{"formula": "P21/c SrNb2O6(010) on P21/m Bi2In4S9(101), coincidence cell 3", "xc": "ML-r²SCAN+rVV10", "remark": "this method failed a lab check", "W_sep [J/m2]": 0.59}
{"formula": "Ba2Si5N8", "sg": "Pmn21", "case": "S on N's site, in the growth that favours it most", "xc": "ML-r²SCAN with HSE06 band edges", "remark": "further charges may be stable", "ΔH_f (E_F = E_VBM + E_g/2) [eV]": 3.24}
{"formula": "R-3c Ba3W2O9(01-12) deposited on Pnma BaCO3(100)", "xc": "ML-r²SCAN+rVV10 with HSE06 band edges", "VBM of Ba3W2O9 relative to BaCO3 [eV]": -0.16}
{"formula": "P-3m1 MgBr2(0001) deposited on F-43m BP(111)B, coincidence cell 2", "xc": "ML-r²SCAN+rVV10 with HSE06 band edges", "VBM of MgBr2 relative to BP [eV]": -2.17}
{"formula": "69SiO2·31SrO glass", "xc": "an ML model of a learned potential", "ρ [g/cm³]": 3.01}
{"formula": "1L-Bi2Te3/Bi(01-12)", "xc": "ML-r²SCAN+rVV10", "energy per unit area to separate the interface into unrelaxed slabs [J/m2]": 0.35}
{"formula": "non-crystalline Ni38Y26B36", "xc": "ML-r²SCAN", "remark": "a learned potential made the glass", "formation energy E_f [eV per atom]": -0.34}
{"formula": "Sb(0001)/ThH2-structured Pt2Si(112) stack", "xc": "ML-r²SCAN+rVV10", "remark": "this method failed a lab check", "W_sep [J/m2]": 1.27}